Machine-learning estimates, not calculations

Ge on Si's site next to interstitial C in α-quartz SiO2 (space group P3221) was studied in ML-estimated hybrid DFT (HSE06), where its E_b (> 0 is attractive) for Ge_Si[0] + C_i[2+] ⇌ (Ge_Si–C_i)[2+] equals 0.41 eV.

Within ML-predicted hybrid DFT (HSE06), substitutional magnesium on the beryllium site paired with an interstitial chlorine atom in wurtzite beryllium oxide is found to have an E_b (> 0 is attractive) for Mg_Be[2-] + Cl_i[-] ⇌ (Mg_Be–Cl_i)[3-] of 1.01 eV.